Estimates from a network trained on simulations for possibly hypothetical materials:

Ge2Si4V3 (C222) by ML-DFT (PBEsol) → bulk modulus 177 GPa
Mg3MnSi2 (P4/mmm) by ML-DFT (r2SCAN) → bulk modulus 65 GPa
GeNd2Ni6O12 (Cm) by ML-r2SCAN+U → bulk modulus 167 GPa
Y6Th2Al4Ge6O31 (C222) by ML-DFT (r2SCAN) → bulk modulus 186 GPa